# Surrogate-model predictions

We ran ML-DFT (r2SCAN) on GaIr$_{4}$Rh (C2/m, monoclinic) and found that its ε$_{2}$^inter(0.5 eV) is 153. We ran ML-DFT (r2SCAN) on ScRhPtSn (F-43m) and found that its ε$_{2}$^inter(0.5 eV) is 50. We ran ML-DFT (r2SCAN) on InCuCoTi (F$\bar{4}$3m, cubic) and found that its ε$_{2}$^inter(0.5 eV) is 49. When SnRh$_{6}$V (P4/mmm, tetragonal) is calculated with ML-DFT (r2SCAN), the ε$_{2}$^inter(0.5 eV) is 57. When Zr$_{7}$Sr (P3, trigonal) is calculated with ML-DFT (r2SCAN), the ε$_{2}$^inter(0.5 eV) is 80. We ran ML-DFT (r2SCAN) on Ba6IrIn2 (P21/c) and found that its ε$_{2}$^inter(0.5 eV) is 37.2. When CuBa (Cmcm, orthorhombic) is calculated with ML-DFT (r2SCAN), the ε$_{2}$^inter(0.5 eV) is 39.7. When CuSi$_{6}$Ni$_{13}$Pt$_{15}$W$_{3}$ (P$\bar{4}$2m, tetragonal) is calculated with ML-DFT (r2SCAN), the ε$_{2}$^inter(0.5 eV) is 63. When Ca$_{3}$Ge$_{8}$Sn (C2, monoclinic) is calculated with ML-DFT (r2SCAN), the ε$_{2}$^inter(0.5 eV) is 32.1. We ran ML-DFT (r2SCAN) on Zr2CuAs (P4mm) and found that its ε$_{2}$^inter(0.5 eV) is 36.0. We ran ML-DFT (r2SCAN) on Pd3Pt2Zn2 (P-42m) and found that its ε$_{2}$^inter(0.5 eV) is 86. We ran ML-DFT (r2SCAN) on Hf2RhTi2 (P4/mbm) and found that its ε$_{2}$^inter(0.5 eV) is 66.